Neural-network predictions for known or invented materials.

Compound & Symmetry & Theory & Remark & Estimated band-gap energy [eV] \\
\hline
Tm6TiSn5S18 & P-1 & ML-HSE & 4f levels left out & 1.1 \\